At the ML-r2SCAN level, the (111) face of Sr₂FeSnO₆ [Fm3̄m] shows a surface energy γ of 1.38 J/m2.

According to ML-r²SCAN on a learned potential's paths, Cs migration by the vacancy mechanism in CsYF4 [Pnma] (charge: 1, path: the easiest) has an Em of 0.60 eV.